Q: What does ML-r2SCAN+rVV10 give for monoclinic Ge<sub>2</sub>Te<sub>6</sub>Tl<sub>3</sub>U in C2/m?
A: The estimated direct band gap is 0.7 eV.